Surrogate-model predictions

Calculations on Cu3Al(001) [Pmmn]/PdP2O6(210) [Pmna] with ML-estimated r2SCAN+rVV10 (remark: this method failed a lab check: work of separation) yield a work of separation of 1.85 J/m².
With ML-estimated r2SCAN+rVV10, we obtain for WB(001) [I41/amd]/Bi(0001) [R-3m] a work of separation of 1 J/m².
Calculations on MgAg(100) [Pm-3m]/HfIr3(110) [Pm-3m] with ML-estimated r2SCAN+rVV10 yield a work of separation of 3.72 J/m².
With ML-estimated r2SCAN+rVV10, we obtain for PrH2(111) [Fm-3m]/Nb(110) [Im-3m] a work of separation of 2.35 J/m².
With ML-estimated r2SCAN+rVV10, we obtain for Y2C(0001) [R-3m]/Na2Se(111) [Fm-3m] (remark: this method failed a lab check: work of separation) a work of separation of 0.46 J/m².
With ML-estimated r2SCAN+rVV10, we obtain for P63/mmc Nd(0001) on P42/mnm CoGa3(001) a work of separation of 2.92 J/m².
With ML-estimated r2SCAN+rVV10, we obtain for Nb3Te4(10-10) [P63/m]/C(100) [Fd-3m] (remark: this method failed a lab check: work of separation) a work of separation of 1.8 J/m².
Calculations on P63/mmc Cr2AlC(0001) on Pm-3m YAg(111) with ML-estimated r2SCAN+rVV10 yield a work of separation of 3.04 J/m².